Estimates for ideal, clean interfaces

SiC(110) (F-43m)/monoclinic ZnSiO3(110) stack by surrogate r²SCAN+rVV10 -> interface separation energy 2.26 J m-2
orthorhombic PtO2(100)/tetragonal CoF2(100) stack by surrogate r²SCAN+rVV10 -> interface separation energy 2.5 J m-2
cubic Cu(100)/orthorhombic SrY2O4(001) stack by surrogate r²SCAN+rVV10 (remark: this method failed a lab check: work of separation) -> interface separation energy 1.26 J m-2
K(110) on CdF2(111) (fluorite structure) by surrogate r²SCAN+rVV10 (remark: this method failed a lab check: a work of adhesion's change between two substrates) -> work of interfacial separation per unit area 1.59 J m-2
orthorhombic Pd7Se4(010)/rhombohedral Ga2O3(01-12) stack by surrogate r²SCAN+rVV10 (remark: this method failed a lab check: work of separation) -> interface separation energy 1.03 J m-2
P4/mbm Hf3Ge2(100) on P4/mmm CuAu(101) by surrogate r²SCAN+rVV10 -> interface separation energy 3.09 J m-2
hexagonal Sr(0001)/monoclinic TaAs2(20-1) stack by surrogate r²SCAN+rVV10 -> interface separation energy 2.25 J m-2
hexagonal V2GaC(0001)/cubic SrF2(110) stack by surrogate r²SCAN+rVV10 (remark: this method failed a lab check: work of separation) -> interface separation energy 0.53 J m-2
cubic Nb3Ge(111)/cubic Co2MnSn(111) stack by surrogate r²SCAN+rVV10 -> interface separation energy 4.84 J m-2
orthorhombic ZrGe(001)/tetragonal Ta5Ge3(110) stack by surrogate r²SCAN+rVV10 -> interface separation energy 3.28 J m-2
cubic PrH2(111)/hexagonal AuSn(10-10) stack by surrogate r²SCAN+rVV10 -> interface separation energy 1.39 J m-2
trigonal Ag2F(10-10)/orthorhombic PdF4(010) stack by surrogate r²SCAN+rVV10 (remark: this method failed a lab check: work of separation) -> interface separation energy 1.98 J m-2
tetragonal HfH2(101)/tetragonal NbPd3(101) stack by surrogate r²SCAN+rVV10 -> interface separation energy 2.96 J m-2
tetragonal Co2B(110)/cubic YAg(110) stack by surrogate r²SCAN+rVV10 -> interface separation energy 3.92 J m-2
cubic MgSe2(100)/cubic Ag2O(100) stack by surrogate r²SCAN+rVV10 -> interface separation energy 1.62 J m-2
orthorhombic Gd3GaO6(110)/cubic GaSb(110) stack by surrogate r²SCAN+rVV10 -> interface separation energy 0.5 J m-2